Machine-learning estimates, not calculations

When I4/mmm Ba2SnO4(001) on P4/nmm PbBrF(001) is calculated with surrogate r²SCAN+rVV10, the work per unit area to separate the interface into two free surfaces is 0.32 J m⁻².
When Cmcm TiSi2(021) on R-3m Sr2NI(0001) is calculated with surrogate r²SCAN+rVV10 (remark: this method failed a lab check: work of separation), the work per unit area to separate the interface into two free surfaces is 0.2 J m⁻².